At the ML model of a dielectric-dependent hybrid with spin–orbit coupling level, the junction between KTaO₃ and SrZrO₃ on LSAT(001) (remark: this method failed a lab check) shows an Ev(first layer) - Ev(second layer) of 0.08 eV.